Estimated by a model fitted to DFT

Formula & Functional & Work of separation [J/m²] \\
\hline
VNi$_3$(101) (I4/mmm) on Hf$_5$Al$_3$N(10-11) (P6$_3$/mcm) & ML-r2SCAN+rVV10 & 4.7 \\
IrO$_2$(100) (P4$_2$/mnm) on Ti$_2$InN(0001) (P6$_3$/mmc) & ML-r2SCAN+rVV10 & 6.36 \\
Zr(10-10) (P6$_3$/mmc) on HfB$_2$(10-11) (P6/mmm) & ML-r2SCAN+rVV10 & 4.02 \\
TaSb$_2$(001) (C2/m) on TmAu(100) (Pm-3m) & ML-r2SCAN+rVV10 & 2.83 \\